Estimates, from a fitted model

# ML-estimated Young modulus [GPa]; ML-estimated formation energy [eV per atom]; ML-estimated average atomic volume [Å³/atom]; ML-estimated bulk modulus [GPa]; ML-estimated highest phonon frequency [cm^-1]
SrH2O2: 48 -2.01 11.96 32 3942
NaHoGe: 80 -0.62 23.9 51 216
Li7.65Co1.35Ge4: 90 -0.37 14.69 48 449
Nb4GaC3: 330 -0.66 12.72 220 654
Sc0.44Ta0.48V0.0768Mn0.0032B: 390 -0.80 11.76 220 744
VPd5: 190 -0.16 14.49 190 225
Ga0.45Pt3.55 (space group Pm-3m): 180 -0.17 14.86 270 197
Hf2Mo3C2N3: 420 -0.86 10.93 320 736
VCo2: 240 -0.14 11.61 210 342
SiAu5 (space group R32): 66 0.00 16.56 140 219
V0.9Ta0.1C: 460 -0.56 9.47 290 736
Ni4Al5Pd: 180 -0.70 12.47 160 336
Mn0.42Ni4Sb3.27Sn8.73: 110 -0.23 21.4 80 214
Ti0.12Zr0.88B2: 516 -1.06 10.06 240 808
LaRh (space group Cmcm): 57 -0.72 23.4 76 147
BaNiCu: 39 -0.04 23.8 36 235
Nd3ScO6: 160 -3.82 15.21 150 613
Lu0.8Yb0.2: 46 -0.05 33.1 33 129
LaNi0.53Si1.47: 150 -0.84 20.7 100 383
AlV1.7Cr0.3C: 280 -0.43 11.80 170 694
FeGe0.6Si1.4: 260 -0.27 13.21 160 474
SiAsSe: 36 -0.38 24.4 22 492
Nb10Co3: 220 -0.08 16.32 200 291
Hf3Nb2C3N2: 460 -1.33 11.71 280 690
Ni0.52Lu0.48: 90 -0.45 18.60 90 187
Sn2SMo (space group P63/mmc): 110 -0.34 20.3 90 338
Nb0.92V0.08C: 480 -0.69 10.99 300 653
La0.9Sc0.1CoGe3: 140 -0.61 18.52 100 303
NiH2C: 110 0.02 7.05 80 2258
Tm2V2SeS9: 55 -1.27 21.2 49 508
TmAsS4: 49 -0.97 23.1 42 439
Rb2Ga0.01Ge0.99Se3: 19 -1.02 34.0 16 310